Machine-learning estimates for known or invented materials (not calculations).

We ran ML-HSE06 on AlTaAs₂O₆ (space group R3) and found that its estimated E_gap is 2.45 eV.